Formula  Symmetry  Case  Method  Remark  Result
Sr(111) on BiOCl(001)  -  -  ML-r²SCAN+rVV10  this method failed a lab check  work of separation 1.06 J/m²
amorphous Sc16.9Si16.1Y7.2O42.4N17.3  -  -  ML-r²SCAN  a learned potential made the glass  formation energy -2.80 eV/atom
Sb4As2Se3  R-3m, #166  -  ML-r²SCAN+D4  -  bulk modulus 37.0 GPa
amorphous Si77Al11Ba8Fe4 oxide  -  -  ML-r²SCAN+rVV10  a learned potential made the glass  Young's modulus 63 GPa
CaCd2P2  P-3m1  -  ML-r²SCAN  -  electronic permittivity 9.9
Tl2Ti2O7  Pnma, #62  neutral vacant O site, O-rich limit  ML-r²SCAN  -  formation energy 1.38 eV
M'-type DyTaO4  -  Mn incorporated on the Ta sublattice, at the chemical potential limit most favorable to the defect  ML-r²SCAN with HSE06 band edges  further charges may be stable  formation energy with Fermi level in mid gap 0.54 eV
Bi  R-3m, #166  dilute Sn impurity  ML-r²SCAN+rVV10  -  heat of solution from its element 0.24 eV